Values estimated by a neural network for possibly hypothetical materials.

We ran ML-DFT (r2SCAN) on Ga2(SeO4)3 (space group R-3) and found that its energy of formation is -1.06 eV per atom.
We ran ML-r2SCAN+rVV10 with HSE06 band edges on an As atom occupying a Se lattice site in CsTeSe3 (space group P21/c) (in the growth regime where the defect forms most readily) (remark: further charges may be stable) and found that its formation energy with Fermi level in mid gap is 0.44 eV.
We ran ML-r2SCAN+rVV10 with HSE06 band edges on the H interstitial in CsNaSiS3 (space group Cm) (in the growth regime where the defect forms most readily) (remark: further charges may be stable) and found that its formation energy with Fermi level in mid gap is 1.68 eV.
We ran ML-DFT (r2SCAN) on a neutral F vacancy in KCrF7 (space group Pnma) (F-rich) and found that its defect formation energy is 1.38 eV.